Rough figures, taken from calculations and perturbed at random

Crystal; Space group; Case; Theory; Remark; Result
monoclinic Ga2O3; -; 1NN complex of a single S atom replacing O with the V_O defect; approximate HSE06; -; charge-conserving binding energy for S_O(+2) + v_O(+2) → S_O–v_O(+4) -0.12 eV
ZB GaAs; -; nearest-neighbor pair of zinc substituting for gallium and a gallium atom occupying an arsenic site; approximate HSE06; -; binding energy (positive if they attract) (Ga_As(-1) + Zn_Ga(-1) → Ga_As–Zn_Ga(-2)) -0.34 eV
wurtzite AlN; -; Ge on Al's site next to Y on Al's site; approximate HSE06; -; charge-neutral pair binding energy 0.47 eV
HfZrO4; Pc; Mg atom occupying a Hf site beside Mg replacing a Hf atom, an ordered alloy; approximate HSE06; "the host may rearrange around Mg_Hf–Mg_Hf(0); the host may rearrange around Mg_Hf(0)"; binding energy, neutral complex from neutral partners 2.09 eV
low quartz (SiO2); -; interstitial F next to a H_i interstitial; approximate HSE06; F_i can rearrange into a lower defect; neutral binding energy 6.17 eV
wurtzite GaN; -; complex of a beryllium atom occupying a gallium site and a nitrogen vacancy; approximate HSE06; -; neutral complex dissociation energy 4.16 eV
4H-SiC; P6_3mc; vanadium-for-silicon substitution complexed with a carbon-site vacancy; approximate HSE06; -; binding energy of the complex (vanadium_Si[-1] + V_C[0] → (vanadium_Si-V_C)[-1], > 0 is attractive) 2.44 eV
α-Al2O3; R-3c; substitutional Ca on the Al sublattice paired with La in place of one Al atom; approximate HSE06; -; E_B (neutral) 0.94 eV
polar orthorhombic HfO2; -; Si on Hf's site next to Y on Hf's site; approximate HSE06; "the host may rearrange around Si_Hf–Y_Hf(+2); the host may rearrange around Y_Hf(+1)"; binding energy (positive if they attract) (Si_Hf(+1) + Y_Hf(+1) → Si_Hf–Y_Hf(+2)) 0.5 eV
hexagonal BN; -; nearest-neighbor pair of a vacant N site and a C_B substitution; approximate HSE06; C_B–v_N can rearrange into a lower defect; binding energy (positive if they attract) (C_B(-1) + v_N(-1) → C_B–v_N(-2)) 3.77 eV
β-Si3N4; -; C_Si-Ti_Si pair; approximate HSE06; -; binding energy (positive if they attract) (C_Si(-1) + Ti_Si(-1) → C_Si–Ti_Si(-2)) 0.6 eV
hexagonal La2O3; P-3m1; empty La lattice site paired with one Zr atom in place of a host La atom at nearest-neighbour distance; approximate HSE06; "the host may rearrange around Zr_La–v_La(0); a level of Zr_La(0) may be missing; the host may rearrange around v_La(0)"; binding energy (positive if they attract) (between neutral defects) 4.53 eV